Estimates, from a fitted model

compound | ML-estimated band-gap energy [eV]
Cs4Hg0.94Rb0.06Se4HO0.5 (P21/c): 1.75
CaSmAl₂Si₂N₅O₂: 4.69
NaVCl₂O₈: 3.17
Pb₀.₇Sn₀.₃Te (#225): 0.12
C14H8N2SSe1.95Te0.05 (Pca21): 1.74
ScAs₃O₉: 4.89
Li₂MnSn₂.₉Si₀.₁S₈ (#227): 1.44
AgBiS₀.₅₇Te₁.₄₃: 0.17
Cu2MnSnO4: 1.67
BiFeTeO₆: 2.29
Ba2LaGaTe5 (Cmc21): 1.14
LiZnAs0.95O0.05: 1.45
Li8PbS6: 2.36
La6SO12: 4.91
NdSc0.9Lu0.1O3: 5.49
RbGaSe₂: 2.71